Estimated by a model fitted to DFT

| Compound | Theory | Remark | Work of separation [J/m²] |
|---|---|---|---|
| P-3m1 Ti2O(0001) on Pn-3m Cu2O(111) | surrogate r2SCAN+rVV10 | this method failed a lab check: work of separation | 5.57 |
| LaBi (100) [Fm-3m]/HoAs (100) [Fm-3m] interface | surrogate r2SCAN+rVV10 | - | 0.84 |
| Ru (10-10) [P6_3/mmc]/AlGaN2 (100) [Pmc2_1] [wurtzite (11-20)] interface | surrogate r2SCAN+rVV10 | this method failed a lab check: work of separation | 2.63 |
| La2BiO2 (101) [I4/mmm]/FeRh (110) [Pm-3m] interface | surrogate r2SCAN+rVV10 | - | 1.88 |
| P63/mmc Zr2InN(0001) on Pmmn CuTe(001) | surrogate r2SCAN+rVV10 | - | 2.39 |
| Nd (0001) [P6_3/mmc]/Ba2In2O5 (100) [Ima2] interface | surrogate r2SCAN+rVV10 | this method failed a lab check: work of separation | 3.69 |
| HoHg (111) [Pm-3m]/NdB6 (111) [Pm-3m] interface | surrogate r2SCAN+rVV10 | - | 2.03 |
| PtGe2 (110) [Pnnm]/TiSe2 (0001) [P-3m1] interface | surrogate r2SCAN+rVV10 | - | 0.45 |
| SrN6 (113) [Fddd]/GeTe (11-20) [R3m] interface | surrogate r2SCAN+rVV10 | - | 0.29 |
| TaB (010) [Cmcm]/Nb4O5 (100) [P4_2/nmc] interface | surrogate r2SCAN+rVV10 | - | 5.09 |
| Pnma Ir2Si(001) on P4/nmm WO3(001) | surrogate r2SCAN+rVV10 | this method failed a lab check: work of separation | 0.94 |
| SrTl (110) [Pm-3m]/Os (10-10) [P6_3/mmc] interface | surrogate r2SCAN+rVV10 | - | 2.74 |
| MoP (10-11) [P-6m2]/Ta2Si (112) [I4/mcm] interface | surrogate r2SCAN+rVV10 | - | 4.41 |
| W (110) [Im-3m]/PrPt2 (110) [Fd-3m] interface | surrogate r2SCAN+rVV10 | - | 4.09 |
| NbAs (103) [I4_1md]/RbSmSe2 (10-14) [R-3m] interface | surrogate r2SCAN+rVV10 | this method failed a lab check: work of separation | 0.57 |
| AgLaOS (001) [P4/nmm]/Cu2CdSnTe4 (001) [I-42m] interface | surrogate r2SCAN+rVV10 | - | 0.91 |